Machine-learning estimates, not calculations

1. tetragonal V₈N (100)/tetragonal TiAlN₂ (110) [rock salt (100)]: surrogate r²SCAN+rVV10 interface separation energy 3.44 J/m2
2. cubic LuRh₂ (110)/rhombohedral LaSb₅O₁₂ (101̄4): surrogate r²SCAN+rVV10 (remark: this method failed a lab check: work of separation) interface separation energy 3.57 J/m2
3. cubic LaBi (100)/hexagonal ZnO (101̄0): surrogate r²SCAN+rVV10 (remark: this method failed a lab check: work of separation) interface separation energy 1.2 J/m2
4. P4/mmm FePt(101) on C2/m As2Te3(001): surrogate r²SCAN+rVV10 (remark: this method failed a lab check: work of separation) interface separation energy 1.68 J/m2
5. hexagonal NiAs (101̄1)/monoclinic ZrTe₃ (001): surrogate r²SCAN+rVV10 interface separation energy 1.11 J/m2
6. orthorhombic CuTe (001)/hexagonal Ru (101̄0): surrogate r²SCAN+rVV10 interface separation energy 2.06 J/m2
7. Pd (001)–CoSi₂ (110) (fluorite structure) interface: surrogate r²SCAN+rVV10 (remark: this method has passed no lab check, and failed one on pairs that react) work of interfacial separation per unit area 4.22 J/m2
8. tetragonal TaP (101)/orthorhombic SrIn₂O₄ (001): surrogate r²SCAN+rVV10 (remark: this method failed a lab check: work of separation) interface separation energy 1.53 J/m2
9. hexagonal Sc₅Si₃ (0001)/cubic ZrRu (100): surrogate r²SCAN+rVV10 interface separation energy 4.15 J/m2
10. Sb (0001)–WO₂ (100) (tugarinovite structure) interface: surrogate r²SCAN+rVV10 (remark: this method has passed no lab check, and failed one on pairs that react) work of interfacial separation per unit area 0.72 J/m2
11. cubic HoAs (100)/orthorhombic NiSi (001): surrogate r²SCAN+rVV10 interface separation energy 1.69 J/m2
12. F-43m NiMnSb(110) on C2/m Ni3Sn4(001): surrogate r²SCAN+rVV10 interface separation energy 2.17 J/m2
13. tetragonal TaNi₂ (110)/hexagonal Hf (101̄0): surrogate r²SCAN+rVV10 interface separation energy 4.22 J/m2
14. cubic BaMoO₃ (100)/cubic Ta (100): surrogate r²SCAN+rVV10 interface separation energy 4.02 J/m2
15. hexagonal Ti₂InN (101̄0)/rhombohedral Y₂C (0001): surrogate r²SCAN+rVV10 interface separation energy 1.52 J/m2
16. P4/nmm LaSF(001) on Fddd RuGa2(001): surrogate r²SCAN+rVV10 interface separation energy 1.19 J/m2
17. orthorhombic PtSi (100)/cubic C (100): surrogate r²SCAN+rVV10 (remark: this method failed a lab check: work of separation) interface separation energy 3.73 J/m2
18. cubic RuGe (100)/rhombohedral BaGeF₆ (011̄2): surrogate r²SCAN+rVV10 interface separation energy 0.57 J/m2
19. orthorhombic Co₂Si (100)/cubic Cu₃NbS₄ (110): surrogate r²SCAN+rVV10 (remark: this method failed a lab check: work of separation) interface separation energy 1.71 J/m2
20. trigonal PtTe₂ (0001)/hexagonal Pd₂Ge (101̄0): surrogate r²SCAN+rVV10 interface separation energy 1.46 J/m2
21. Pm-3m TbMg(100) on P4/mmm CoPt(101): surrogate r²SCAN+rVV10 interface separation energy 3.74 J/m2
22. Cmcm YSi(111) on R-3c Zr3O(10-11): surrogate r²SCAN+rVV10 interface separation energy 2.37 J/m2
23. hexagonal WN (101̄0)/tetragonal RbAgO (110): surrogate r²SCAN+rVV10 (remark: this method failed a lab check: work of separation) interface separation energy 0.54 J/m2
24. P63mc AlN(10-10) on P-3m1 CaZn2As2(10-11): surrogate r²SCAN+rVV10 interface separation energy 1.07 J/m2
25. orthorhombic SrNbO₃ (100)/monoclinic GdTaO₄ (001): surrogate r²SCAN+rVV10 (remark: this method failed a lab check: work of separation) interface separation energy 2.05 J/m2
26. hexagonal TaB₂ (101̄1)/hexagonal Co (0001): surrogate r²SCAN+rVV10 interface separation energy 4.36 J/m2
27. P42/nmc Nb4O5(201) on P-62m Pd2Si(0001): surrogate r²SCAN+rVV10 interface separation energy 2.1 J/m2
28. hexagonal NbB₂ (112̄0)/tetragonal TiGa₃ (112): surrogate r²SCAN+rVV10 interface separation energy 3.32 J/m2
29. cubic PrMg₂ (100)/rhombohedral PtCoO₂ (112̄0): surrogate r²SCAN+rVV10 interface separation energy 3.68 J/m2
30. hexagonal MoTe₂ (0001)/trigonal La₂O₃ (011̄1): surrogate r²SCAN+rVV10 interface separation energy 0.36 J/m2
31. hexagonal TaSi₂ (0001)/tetragonal TaO₂ (100): surrogate r²SCAN+rVV10 interface separation energy 2.1 J/m2
32. cubic ThSe (100)/cubic Fe (100): surrogate r²SCAN+rVV10 interface separation energy 2.71 J/m2